Estimated by a model fitted to DFT

Task: estimate the ML-predicted r²SCAN+rVV10 result for a Cmcm VB(010)/Pm-3n V3Ge(100) stack.
Answer: work of separation per unit area 5.1 J/m2

Q: What does ML-predicted r²SCAN+rVV10 give for a P6/mmm TaB2(10-12)/P6_3/mmc AuSn(0001) stack?
A: The work of separation per unit area is 2.9 J/m2.

Q: What does ML-predicted r²SCAN+rVV10 give for a P6_3/mmc Hf(0001)/Fm-3m LaTe(100) stack?
A: The work of separation per unit area is 1.8 J/m2.

Q: What does ML-predicted r²SCAN+rVV10 give for Pm-3m BaNbO3(111) on P63/mmc NiAs(10-10)?
A: The work of separation per unit area is 2.5 J/m2.

Q: What does ML-predicted r²SCAN+rVV10 give for a Pm-3m MgPd(110)/P6_3/mmc CuS(0001) stack?
A: The work of separation per unit area is 1.8 J/m2.

Task: estimate the ML-predicted r²SCAN+rVV10 result for Cd(0001) on HfSi2(111) (C49 structure) (remark: this method has passed no lab check, and failed one on pairs that react).
Answer: interface separation energy 1.3 J/m2

Task: estimate the ML-predicted r²SCAN+rVV10 result for Si-terminated V3Si(111) (A15 structure) with a Pb(111) overlayer (remark: this method has passed no lab check, and failed one on pairs that react).
Answer: interface separation energy 1.9 J/m2

Task: estimate the ML-predicted r²SCAN+rVV10 result for a P-3m1 Ag2F(01-11)/P-3m1 ZrS2(0001) stack (remark: this method failed a lab check: work of separation).
Answer: work of separation per unit area 0.8 J/m2

Q: What does ML-predicted r²SCAN+rVV10 give for a Pnma Pt2Ge3(100)/Fm-3m SrF2(111) stack (remark: this method failed a lab check: work of separation)?
A: The work of separation per unit area is 0.4 J/m2.

Q: What does ML-predicted r²SCAN+rVV10 give for a Pnma Pd3B(110)/Pm-3m Ca3SnO(100) stack (remark: this method failed a lab check: work of separation)?
A: The work of separation per unit area is 1.9 J/m2.

Task: estimate the ML-predicted r²SCAN+rVV10 result for a Fm-3m NbN(100)/I4/mcm Ba3TiS5(001) stack (remark: this method failed a lab check: work of separation).
Answer: work of separation per unit area 0.9 J/m2

Q: What does ML-predicted r²SCAN+rVV10 give for Pmn21 Ag3PS4(010) on P63mc ZnS(10-10)?
A: The work of separation per unit area is 0.5 J/m2.

Q: What does ML-predicted r²SCAN+rVV10 give for a Pnma MoGe2(001)/F-43m ScAuSn(110) stack (remark: this method failed a lab check: work of separation)?
A: The work of separation per unit area is 2.7 J/m2.

Task: estimate the ML-predicted r²SCAN+rVV10 result for a Fm-3m RbF(100)/Cmcm Sr2Ta2O7(010) stack.
Answer: work of separation per unit area 0.6 J/m2

Task: estimate the ML-predicted r²SCAN+rVV10 result for a Fm-3m Pt(111)/P6_3/mmc WS2(0001) stack (remark: this method failed a lab check: work of separation).
Answer: work of separation per unit area 1 J/m2

Q: What does ML-predicted r²SCAN+rVV10 give for a P6/mmm HfB2(10-11)/I4/mmm Na4OI2(001) stack (remark: this method failed a lab check: work of separation)?
A: The work of separation per unit area is 0.7 J/m2.

Q: What does ML-predicted r²SCAN+rVV10 give for a R-3m RbDyO2(0001)/Cmcm CaSO4(100) stack?
A: The work of separation per unit area is 0.3 J/m2.

Q: What does ML-predicted r²SCAN+rVV10 give for WSi-terminated W5Si3(110) (W5Si3 structure) with an Au(111) overlayer (remark: this method has passed no lab check, and failed one on pairs that react)?
A: The interface separation energy is 3.4 J/m2.

Task: estimate the ML-predicted r²SCAN+rVV10 result for Pt(001) on YF3(010) (β-YF3 structure) (remark: this method failed a lab check: a work of adhesion's change between two substrates).
Answer: interface separation energy 0.5 J/m2

Task: estimate the ML-predicted r²SCAN+rVV10 result for a P6/mmm AlB2(0001)/P2_1/m HfTe3(001) stack.
Answer: work of separation per unit area 0.5 J/m2

Q: What does ML-predicted r²SCAN+rVV10 give for Sn(100) on Ti-ended Ti2SnC(0001) (211 MAX structure) (remark: this method has passed no lab check, and failed one on pairs that react)?
A: The interface separation energy is 3.4 J/m2.

Task: estimate the ML-predicted r²SCAN+rVV10 result for a Pm-3m YPd3(111)/I4_1/amd ScPO4(100) stack (remark: this method failed a lab check: work of separation).
Answer: work of separation per unit area 1 J/m2

Task: estimate the ML-predicted r²SCAN+rVV10 result for a Pm-3m VTc(100)/F-43m CdTe(100) stack (remark: this method failed a lab check: work of separation).
Answer: work of separation per unit area 2.3 J/m2

Q: What does ML-predicted r²SCAN+rVV10 give for Fm-3m Au(111) on Pca21 PtGeSe(010) (remark: this method failed a lab check: work of separation)?
A: The work of separation per unit area is 1.1 J/m2.